Approximate values: calculated results with some random noise added.

Applied to La migration by the vacancy mechanism in InP (F-43m, zinc-blende, on In's site, paired with a vacancy of In, charge -3) (remark: The r2SCAN search in 216 sites also met a path whose top is at only about 1.9 eV), approximate HSE06 gives the Em (3D) as about 2.22 eV.
For reference, the approximate r²SCAN Em (3D) for Br_i migration in rhombohedral LaAlO3 (R-3c, No. 167, q=+1) is about 1.3 eV.
For vacancy-assisted diffusion of substitutional boron on carbon sites in 4H-SiC (P6_3mc, No. 186, q=-1), the (0 0 1) in-plane migration barrier at the approximate HSE06 level of theory is about 3.78 eV.
In the case of vacancy-assisted diffusion of substitutional gold on rhodium sites in Rh, the Em (3D) from approximate r²SCAN is 1.47 eV.
Next is interstitial vanadium diffusion in β-Ga2O3 (C2/m, No. 12, q=+3, unpaired electrons: 2) (remark: In r2SCAN a form with the displaced host atom further from the guest, or the host further rearranged, lies up to 0.2 eV below the lowest compact form), where approximate r²SCAN puts the Em along [0 0 1] at about 1.0 eV.
The (0 0 1) in-plane migration barrier for vacancy-assisted diffusion of substitutional chlorine on oxygen sites in hexagonal La2O3 (P-3m1, No. 164, q=+3) (remark: The guest and the vacancy have formal charges of one sign, so they may repel, and be kept together only by the definition; In r2SCAN a form with the empty site further from the guest, or the host further rearranged, lies up to 0.2 eV below the lowest compact form), according to approximate r²SCAN, is about 0.7 eV.
In the approximate HSE06 description of Ni_i migration in corundum Al2O3 (R-3c, No. 167, q=+2, unpaired electrons: 2) (remark: By the program's test, r2SCAN's top is a crossing of two electronic states, and not a smooth saddle), the Em (3D) is about 2.8 eV.
[approximate r²SCAN] The Em along [0 0 1] for In_i migration in corundum Al2O3 (R-3c, No. 167, q=+1) is 1.13 eV.
Checked the approximate HSE06 Em (3D) for Mo_i migration in zinc-blende BAs (F-43m, No. 216, q=0) (remark: In r2SCAN the search met a form with two or more host atoms on other elements' sites, 2.7 eV under the path's top) and got about 3.50 eV.
Note on vacancy-assisted diffusion of substitutional aluminum on tantalum sites in WC-type TaN (P-6m2, No. 187) (remark: 2 of the search's elastic bands or relaxations gave no result, which could hide a lower path): (0 0 1) in-plane migration barrier with approximate r²SCAN is 3.65 eV.
The approximate r²SCAN functional places the Em (3D) for In migration by the interstitial mechanism in AlAs (F-43m, zinc-blende, charge +3) at about 0.8 eV.
For a system consisting of P_i migration in cuprite Cu2O (Pn-3m, No. 224, q=+1) (remark: At the highest saddle the closed shell isn't the lowest electronic state), the approximate r²SCAN Em (3D) is 0.7 eV.
Q: What is the approximate r²SCAN Em along [0 0 1] for Ga_i migration in zircon-type ZrSiO4 (I4_1/amd, No. 141, q=+1)? A: 0.46 eV.
We report the approximate r²SCAN (0 0 1) in-plane migration barrier for Ti_i migration in bulk 2H-WS2 (P6_3/mmc, No. 194, q=+1, unpaired electrons: 3) as about 0.85 eV.
